Approximate values from a learned model for known or invented materials (not first-principles results):

ML-DFT-r2SCAN predicts that ScCr₄Al (space group #216) has a rms Fermi velocity of 2.03 ×10⁵ m/s. ML-DFT-r2SCAN predicts that MgCaZr4N6 (space group C2/m) has a volume of 12.3 Å³ per atom. ML-DFT-r2SCAN gives Sc₇NbSi₁₆ (space group #115) a Young's modulus of 188 GPa. ML-DFT-r2SCAN predicts that DyNiSi (space group Pnma) has a least unscreened plasma energy over polarisations of 2.99 eV.